Surrogate-model predictions for real and hypothetical materials (not simulated directly):

## amorphous SrO/Y2O3/La2O3-doped SiO2 (12.2 mol% SrO, 8.3 mol% Y2O3 and 2.8 mol% La2O3)
ML-r2SCAN meta-GGA results
remark: a learned potential made the glass
estimated electronic gap counting tail states: 4.57 eV

## Pd2Rh3In3 (Cmc21), (100) surface
ML-r²SCAN+rVV10 results
surface energy σ: 1.73 J/m²

## Ru2VO6 (P21/c)
ML-r²SCAN+U results
bulk elastic modulus: 238 GPa

## Sn2NaN3 (Cmc2_1), (110) surface plane
ML-r2SCAN meta-GGA results
ionisation energy: 4.78 eV

## a-Si0.66Y0.23Al0.06Ca0.05O1.31N0.33
ML-r2SCAN meta-GGA results
remark: a learned potential made the glass
static dielectric constant: 8.8

## TcCl3 in bilayer form
ML-r²SCAN+rVV10 results
remark: this method failed a lab check
reversible work of separation per unit interface area: 0.226 J/m²

## SnPt2SiSe2 (P2_1)
ML-r²SCAN+rVV10 results
heat of formation: -0.66 eV per atom

## a-SnO2-HfO2-Nb2O5 (33.5 mol% HfO2 and 15.6 mol% Nb2O5, balance SnO2)
ML-r²SCAN+rVV10 results
remark: a learned potential made the glass
elastic modulus: 117 GPa

## amorphous Hf97Si3 oxynitride with 50% N
ML-r²SCAN+rVV10 results
remark: a learned potential made the glass
elastic modulus: 167 GPa

## AlCa2CN (P3m1)
ML-r2SCAN meta-GGA results
shear modulus μ: 58 GPa

## amorphous Si79N21 at 2.313 g/cm³
ML-r²SCAN+rVV10 results
remark: a learned potential made the glass
ΔE_f: -0.14 eV per atom

## HoRh(111) contact on YCuO2(11-22)
ML-r²SCAN+rVV10 with HSE06 band edges results
remark: this method failed a lab check; 4f levels left out
E_c − E_F at the interface: 1.59 eV

## amorphous S25Ga10Si6Se59
an ML model of a learned potential results
density (d): 3.53 g/cc

## Bi3SnAl2Na (R3m)
ML-r2SCAN meta-GGA results
bulk elastic modulus: 31.3 GPa

## Mn8FeAs7Se8 (P1), (01-1) surface plane
ML-r²SCAN+rVV10 results
surface energy σ: 0.63 J/m²

## Ga3Rh2Ba2 (P4mm)
ML-r2SCAN meta-GGA results
unscreened plasma frequency: 2.86 eV